Surrogate-model predictions

At the ML-HSE06 level, the Mg_{Zr}–Be_{i} complex in monoclinic zirconium dioxide (space group No. 14) shows a binding energy (positive if they attract) (Mg_Zr(-2) + Be_i(+2) → Mg_Zr–Be_i(0)) of 1.67 eV.

At the ML-estimated HSE06 level, the Ga_{Sn}–Hf_{Sn} complex in α-stannous oxide (remark: shallow levels aren't counted) shows a transition level above valence band (+1/0) of 0.14 eV.

At the ML-HSE06 level, the Ca_{Hf}–Na_{Zr} complex in monoclinic HZO (HfZrO4) (space group No. 7) (an ordered alloy) (remark: shallow levels aren't counted) shows a transition level above valence band (+1/0) of 0.68 eV.

According to ML-HSE06, the C_{N}–Sr_{B} complex in cubic boron nitride (BN) (space group No. 216) (remark: shallow levels aren't counted) has a transition level above valence band (0/-1) of 2.28 eV.

At the ML-HSE06 level, the C_{i}–Co_{i} complex in baddeleyite-type hafnia (remark: shallow levels aren't counted) shows a transition level above valence band (+2/+1) of 2.6 eV.

At the surrogate HSE06 level, Na on Si's site next to P on O's site in α-quartz SiO2 (space group P3221) shows a binding energy (positive if they attract) (Fermi level at the valence band's top) of 8.16 eV.

According to ML-estimated HSE06, the C_{O}–Cu_{i} complex in θ-aluminum oxide has a binding energy (positive if they attract) (between neutral defects) of 4.15 eV.

At the ML-estimated HSE06 level, the Ga_{Mg}–S_{O} complex in cubic magnesia (MgO) (space group No. 225) shows a binding energy (positive if they attract) (Fermi level at the valence band's top) of -0.79 eV.

At the ML-estimated HSE06 level, the Si_{Al}–W_{Al} complex in wurtzite aluminum nitride shows a binding energy (positive if they attract) (Fermi level at mid-gap) of -0.42 eV.

According to ML-predicted HSE06, the Mg_{Zn}–H_{i} complex in zinc-blende ZnTe has a binding energy (positive if they attract) (Mg_Zn(0) + H_i(+1) → Mg_Zn–H_i(+1)) of 0.17 eV.

According to ML-HSE06, the Hf_{Si}–O_{i} complex in zinc-blende silicon carbide has a binding energy (positive if they attract) (between neutral defects) of 0.67 eV.

At the ML-predicted HSE06 level, C on In's site next to Hf on Ga's site in CuAu-I ordered InGaAs2 (space group P-4m2) (an ordered alloy) (remark: shallow levels aren't counted) shows a transition level above valence band (+1/0) of 0.58 eV.

According to ML-estimated r²SCAN, As diffusing interstitially in bulk 2H-tungsten disulphide (net charge 0) has a migration barrier of 0.78 eV.

At the ML-estimated HSE06 level, Mg on La's site next to interstitial H in hexagonal La2O3 (space group P-3m1) (remark: shallow levels aren't counted) shows a transition level below conduction band (+1/0) of 4.64 eV.

According to ML-HSE06, W diffusing interstitially in rutile stannic oxide (doubly positive) has a migration barrier of 1.45 eV.

At the ML-HSE06 level, Zr diffusing interstitially in bulk 2H-tungsten diselenide (net charge 0) shows a migration barrier of 1.75 eV.

At the estimated HSE06 level, the Be_{i}–Ni_{i} complex in wurtzite gallium(III) nitride (space group No. 186) (remark: shallow levels aren't counted) shows a transition level below conduction band (+4/+3) of 3.14 eV.

At the estimated r²SCAN level, Mo migration by the interstitial mechanism in HfSiO4 (space group I41/amd) (zircon-type, charge +1) shows a migration barrier of 0.79 eV.

At the ML-estimated HSE06 level, the P_{Si}–Cl_{i} complex in sinoite (disilicon dinitride oxide) shows a binding energy (positive if they attract) (Fermi level at the valence band's top) of -0.7 eV.

At the ML-estimated HSE06 level, As diffusing interstitially in rutile titania (singly negative) shows a migration barrier of 0.96 eV.

At the ML-estimated HSE06 level, the Ag_{Ga}–Re_{Ga} complex in 3C-gallium(III) phosphide (remark: shallow levels aren't counted) shows a transition level above valence band (-1/-2) of 1.62 eV.

At the surrogate r²SCAN level, Fe diffusing interstitially in β-gallium(III) oxide (singly positive) shows a migration barrier of 0.17 eV.

At the estimated HSE06 level, Cr at an interstitial site complexed with vanadium at an interstitial site in diamond cubic silicon (space group No. 227) shows a binding energy (positive if they attract) (Fermi level at the conduction band's bottom) of 1.11 eV.

At the estimated HSE06 level, O on N's site next to interstitial Fe in beta-Si3N4 (space group P63/m) shows a binding energy (positive if they attract) (O_N(-1) + Fe_i(-1) → O_N–Fe_i(-2)) of 1.94 eV.

According to ML-HSE06, the Be_{Ca}–I_{F} complex in alpha-calcium fluoride has a binding energy (positive if they attract) (Be_Ca(0) + I_F(+2) → Be_Ca–I_F(+2)) of 2.16 eV.

At the surrogate r²SCAN level, Ba diffusing interstitially in zinc-blende indium(III) phosphide (doubly positive) shows a migration barrier of 1.27 eV.

At the ML-predicted HSE06 level, the P_{S}–Fe_{i} complex in molybdenite (molybdenum disulphide) (space group No. 194) shows a binding energy (positive if they attract) (Fermi level at mid-gap) of 0.91 eV.

At the ML-estimated HSE06 level, the I_{S}–Te_{S} complex in zinc-blende ZnS (space group No. 216) (remark: shallow levels aren't counted) shows a transition level above valence band (+1/-1) of 3.2 eV.

According to ML-predicted HSE06, Sn diffusing interstitially in cuprite copper(I) oxide (doubly positive) has a migration barrier of 0.7 eV.

At the ML-estimated HSE06 level, the Hf_{In}–Na_{Zn} complex in monoclinic IGZO (InGaZnO4) (space group No. 10) (an ordered alloy) shows a binding energy (positive if they attract) (between neutral defects) of 3.02 eV.

At the ML-estimated r²SCAN level, vacancy-assisted diffusion of substitutional F on C sites in rock-salt tantalum monocarbide shows a migration barrier of 2.94 eV.

According to estimated HSE06, the Al_{Ge}–Fe_{Ge} complex in α-germanium (remark: shallow levels aren't counted) has a transition level above valence band (0/-1) of 0.01 eV.